Surrogate-model predictions for real and hypothetical materials.

According to ML-r²SCAN, Cs1 O9 Rb1 [P2_1/c, monoclinic] (remark: without LO-TO splitting) has a highest zone-center phonon of 1331 cm⁻¹.
At the ML-r²SCAN level, non-crystalline Al–Si–Sc–O–N (24.1 at.% Al, 14.5 at.% Si, 5.3 at.% Sc, 22.5 at.% O and 33.7 at.% N) (remark: a learned potential made the glass) shows a static dielectric constant of 10.5.
At the ML-r2SCAN+rVV10 with HSE06 band edges level, V_{S} in Cd1 Co3 S4 [P-43m, cubic] (in the growth that favours it most) (remark: further charges may be stable) shows a formation energy with Fermi level in mid gap of 2.06 eV.
At the ML-r2SCAN+U level, the (01-15) facet of O6 Sc1 V1 Y2 [R3, rhombohedral] (from the bulk band edges) shows an ionization energy of 4.61 eV.
At the ML-r²SCAN level, the (10-11) surface of Ca2Ir8P [R-3c] shows a surface energy of 1.85 J/m².
At the ML-r2SCAN+rVV10 level, C11H10Br2O3 [P2_1, monoclinic] shows a shear modulus of 5.6 GPa.
According to ML-r2SCAN+rVV10 with HSE06 band edges, the monolayer ZrS3/AuIn2 (111) interface (remark: this method failed a lab check) has an electron barrier of 0.10 eV.
According to ML-r²SCAN, Hf1 N3 Ti1 Zn1 [P2_1/m, monoclinic] has an estimated band gap of 0.00 eV.
According to ML-r²SCAN, AgPdTe4 [P2/m] has a formation energy of -0.16 eV per atom.
According to ML-r2SCAN with HSE06 band edges, Ni3Si deposited on 6H-SiC (000-1) (remark: this method failed a lab check) has an electron barrier of 0.96 eV.
According to ML-HSE, the (21-34) surface of Sb3ScS6 [R-3] (from the bulk band edges) has an ionization energy of 5.69 eV.
According to ML-r²SCAN, Ag4 Au1 La1 Mg2 [R-3m, rhombohedral] has a shear modulus of 21.5 GPa.
At the ML-HSE level, BaMoNH5 [Pmn21] shows a static dielectric constant of 12.0.
At the ML-r²SCAN level, neutral V_{O} in Hf3 O8 Zr1 [P-4m2, tetragonal] (O-rich) shows a formation energy of 6.29 eV.
At the ML-DD-RSH-CAM level, Si_{Al} in chalcopyrite GaAlN2 (remark: further charges may be stable) shows a transition level above valence band (+1/0) of 4.89 eV.
According to ML-HSE, NiTe4 [P21/c] has an estimated band gap of 0.00 eV.
At the ML-r²SCAN level, Nb8 O32 Sc1 Y7 [C2, monoclinic] shows an electron effective mass of 4.6 electron masses.
At the ML-r2SCAN+rVV10 with HSE06 band edges level, a film of Zr (0001) on SnO2 (100) shows an electron barrier of -0.41 eV.
According to ML-r2SCAN+rVV10 with HSE06 band edges, P63/mmc Mg(10-10) on P4/nmm PrOBr(001) (remark: this method failed a lab check; 4f levels left out) has an electron barrier of 1.02 eV.
According to ML-RPBE, the (40-1) surface of Cu3Mg5ZnO9 [P-1] has an adsorption energy of O by RPBE of 2.84 eV.
According to ML-r2SCAN+rVV10 with HSE06 band edges, the rhombohedral LiRhO2 (10-14)/orthorhombic ScAlN2 (010) [wurtzite (10-10)] heterojunction, lattice match 2 has a valence offset (film less substrate) of -0.04 eV.
According to ML-GGA-PBEsol, Ta6SeTe [Cmcm] has a shear modulus of 38.4 GPa.
According to ML-r2SCAN+rVV10 with HSE06 band edges, the cubic CdS (110)/hexagonal BaAgP (0001) heterojunction has a valence offset (film less substrate) of -2.30 eV.
According to ML-r2SCAN+rVV10 with HSE06 band edges, the NaCl-type TmN (100)/monoclinic TiS3 (10-1) heterojunction (remark: 4f levels left out) has a valence offset (film less substrate) of 0.45 eV.
According to ML-r2SCAN+rVV10, Cs3 P4 Pr3 S16 [P-1, triclinic] has a hole mass of 4.1 m_e.
According to ML-r²SCAN, the (210) surface of BaAuGaSe3 [P4cc] has a surface energy of 0.34 J/m².
At the ML-r2SCANh level, Ge1 O5 Pb1 Sr1 [C2/c, monoclinic] (remark: without LO-TO splitting) shows a highest zone-center phonon of 807 cm⁻¹.
At the ML-r2SCAN+rVV10 level, the (11-2) facet of Al3 As1 S3 [Cm, monoclinic] shows an ionization energy of 6.13 eV.
According to ML-r2SCAN+rVV10 with HSE06 band edges, the monolayer PbI2/Pt (111) interface (remark: this method failed a lab check) has an electron barrier of 0.59 eV.
According to ML-r2SCAN+rVV10, the HfI2 bilayer (remark: this method failed a lab check) has a work of separation of 0.257 J/m².
According to ML-r2SCAN+rVV10, K6Al7Zn3P11 [P-421m] (at 300 K) has an isotopically pure lattice thermal conductivity of 2.67 W/(m K).
According to ML-r²SCAN, Al1 La1 O3 [Cmcm, orthorhombic] has a mean linear thermal expansion at 300 K of 6.2 ppm/K.